# Approximate values from a learned model (not simulated directly)

## amorphous Al57Zn27Zr16 oxide
ML-r²SCAN results
remark: a learned potential made the glass
dielectric constant κ (static): 12

## Sr4FeO6 (C2/c)
ML-r²SCAN results
m_h: 4 m₀